| formula | space group | method | Drude plasma frequency [eV] |
|---|---|---|---|
| intermetallic Y₂PdNb₃ | Fmmm, no. 69 | ML-r2SCAN meta-GGA | 3.46 |